Rough figures, taken from calculations and perturbed at random

Calculations on In on Ga's site next to interstitial Ga in wurtzite GaN with approximate HSE06 yield a charge-conserving binding energy for In_Ga(0) + Ga_i(+1) → In_Ga–Ga_i(+1) of 0.57 eV. With approximate HSE06, we obtain for a nearest-neighbor pair of Ga on the Sn site and Al in place of one Sn atom in cassiterite (SnO2) (remark: the host may rearrange around Al_Sn–Ga_Sn(0)) a binding energy for all-neutral constituents of 0.02 eV. With approximate HSE06, we obtain for Si on Hf's site next to Ti on Hf's site in HfO2 (space group Pca21) a neutral-state association energy of 0.32 eV. With approximate HSE06, we obtain for substitutional Ti on the Al site and one Zr atom in place of a host Al atom on neighbouring sites in α-Al2O3 a thermodynamic +1/0 level above the valence band of 5.25 eV. With approximate HSE06, we obtain for Si at a site normally held by B immediately neighbouring substitutional Si on the B site in cubic BN a binding energy (positive if they attract) (Fermi level at mid-gap) of -1.03 eV. With approximate HSE06, we obtain for Ca on Zr's site next to Ge on Zr's site in monoclinic ZrO2 (remark: the host may rearrange around Ca_Zr–Ge_Zr(0); the host may rearrange around Ca_Zr(0)) a binding energy (positive if they attract) (between neutral defects) of 1.22 eV. Calculations on the Au_Si-Na_i pair in diamond cubic Si with approximate HSE06 (remark: at or just beyond a band edge in HSE06) yield a +2/+1 level, VBM-referenced of -0.08 eV. With approximate HSE06, we obtain for F on O's site next to Li on Ga's site in β-Ga2O3 a ε(0/-1) above the valence band maximum of 1.75 eV. With approximate HSE06, we obtain for a complex of an Al_Y substitution and interstitial O in bixbyite Y2O3 a binding energy in the neutral charge state of 0.97 eV. Calculations on one N atom in place of a host C atom next to the Si vacancy in zinc-blende SiC with approximate HSE06 (remark: v_Si can rearrange into a lower defect) yield a complex binding energy for total charge +1 of 0.37 eV. Calculations on the Mo-on-In substitution with Ga at a site normally held by In as its nearest neighbour in bixbyite In2O3 (space group Ia-3) with approximate HSE06 yield a complex binding energy for total charge +2 of 0.43 eV. Calculations on a nearest-neighbor pair of the Zn vacancy and a W_In substitution in InGaZnO4 (space group P2/m) (an ordered alloy) with approximate HSE06 yield a E(+2/+1) − E_VBM of 0.55 eV. Calculations on substitutional Zr on the Sc site directly beside the F_O substitutional defect in cubic Sc2O3 (space group Ia-3) with approximate HSE06 yield a E(+2/+1) − E_VBM of 4.84 eV.